Approximate values: calculated results with some random noise added.

For Mg(OH)2 on PbFI, the electron barrier from the lower sheet into the upper expected from approximate r2SCAN+rVV10 with HSE06 band edges is 3.03 eV.
For the electron barrier from the lower sheet into the upper for a PtSeTe/HfSe2 heterobilayer (remark: unreliable, as it has next to no gap), the approximate r2SCAN+rVV10 with HSE06 band edges value is about 1.0 eV.
Turning to a MoTeS/W0.25Mo0.75Te2 heterobilayer, the approximate r2SCAN+rVV10 with HSE06 band edges electron barrier from the lower sheet into the upper amounts to about -0.86 eV.
Density functional theory with approximate r2SCAN+rVV10 with HSE06 band edges puts the electron barrier from the lower sheet into the upper for a phosphorene/antimonene heterobilayer at about -0.2 eV.
The approximate r2SCAN+rVV10 with HSE06 band edges prediction for the electron barrier from the lower sheet into the upper of a PtTeSe/phosphorene heterobilayer is about -0.3 eV.
The approximate r2SCAN+rVV10 with HSE06 band edges electron barrier from the lower sheet into the upper for a CaFI/ZrNI heterobilayer is about 2.6 eV.
The approximate r2SCAN+rVV10 with HSE06 band edges number for the electron barrier from the lower sheet into the upper of SnS on MoTeSe is 1.29 eV.
Method: approximate r2SCAN+rVV10 with HSE06 band edges; property: electron barrier from the lower sheet into the upper; structure: a CaI2/MoO3 heterobilayer; value: 4.5 eV.
For a HfSSe/PtTeSe heterobilayer, we find the approximate r2SCAN+rVV10 with HSE06 band edges electron barrier from the lower sheet into the upper to be about -0.32 eV.
For a PtSeS/MoTeS heterobilayer, the approximate r2SCAN+rVV10 with HSE06 band edges electron barrier from the lower sheet into the upper is 0.2 eV.
For a WSeS/W0.5Mo0.5S2 heterobilayer, the electron barrier from the lower sheet into the upper at the approximate r2SCAN+rVV10 with HSE06 band edges level of theory is about 0.0 eV.
In the approximate r2SCAN+rVV10 with HSE06 band edges description of a PdS2/WSSe heterobilayer, the electron barrier from the lower sheet into the upper is -0.78 eV.
